# Neural-network predictions for materials that may not exist (not simulated directly)

- Ti3Fe3Pd (R-3m): ML-r2SCAN maximum spin moment within an atomic sphere 2.4 μ_B
- Sr2YMoO6 (C2/m): ML-r2SCAN+U maximum spin moment within an atomic sphere 0.5 μ_B
- AcFe2In5 (Immm): ML-r2SCAN maximum spin moment within an atomic sphere 2.8 μ_B
- Cs2Pu3OF9 (P-31m): ML-r2SCAN+U+rVV10 maximum spin moment within an atomic sphere 4.4 μ_B
- NiCo3Pt4 (R3): ML-r2SCAN maximum spin moment within an atomic sphere 2.2 μ_B
- YScMn12Ge12 (R3m): ML-r2SCAN maximum spin moment within an atomic sphere 3.0 μ_B
- InNi4As12 (Im-3): ML-r2SCAN maximum spin moment within an atomic sphere 0.3 μ_B
- CrInCl2F4 (P-31c): ML-r2SCAN+U maximum spin moment within an atomic sphere 2.5 μ_B